Q: What does ML-DFT-r2SCAN give for a WIr/GaSb(001) Schottky junction?
A: The energy per unit interface area is 1.08 J/m2.